Compound & Symmetry & Theory & Result \\
\hline
Ba3HgO4 & P-1 & ML-PBE0 & high-frequency dielectric constant ε$_{∞}$ 3.77 \\
C8H12FeK2Zn12 & R-3 & ML-r2SCAN and r2SCAN+rVV10 & high-frequency dielectric constant ε$_{∞}$ 5.19 \\
ZnSe2 & I4/mmm & ML-DFT (r2SCAN) & r2SCAN high-frequency relative permittivity 11.0 \\
CuP2O6 & C2/c & ML-hybrid DFT (HSE06) & high-frequency dielectric constant ε$_{∞}$ 2.64 \\
Ba2CaWO6 & Fm-3m & ML-hybrid DFT (HSE06) & high-frequency dielectric constant ε$_{∞}$ 3.96 \\
Sr4ZrTi3O12 & I4mm & ML-hybrid DFT (HSE06) & high-frequency dielectric constant ε$_{∞}$ 4.72 \\
Mn4B2S6O25 & P-3 & ML-hybrid DFT (HSE06) & high-frequency dielectric constant ε$_{∞}$ 2.58 \\
SrMgCr$_{2}$S$_{8}$ & No. 164 & ML-DFT (r2SCAN) & high-frequency dielectric constant ε$_{∞}$ 7.37 \\
Sm$_{2}$V$_{6}$ZnNiO$_{21}$ & No. 19 & ML-hybrid DFT (HSE06) & high-frequency dielectric constant ε$_{∞}$ 4.10 \\
MnTlPbO$_{5}$ & No. 33 & ML-DFT (r2SCAN) & high-frequency dielectric constant ε$_{∞}$ 7.13 \\
LaTa$_{2}$O$_{5}$N & No. 4 & ML-HSE06, on the structure from r2SCAN & HSE06 electronic dielectric constant 5.23 \\
Sr2Sn3S8 & C2/m & ML-DFT (r2SCAN) & high-frequency dielectric constant ε$_{∞}$ 5.67 \\